# A fitted model's guesses for materials that may not exist (not calculations)

[ML-r2SCAN with HSE06 band edges] Y3BeCrS7 (P63), interstitial H, in the growth that favours it most (remark: further charges may be stable): defect formation enthalpy with the Fermi energy at midgap = 1.46 eV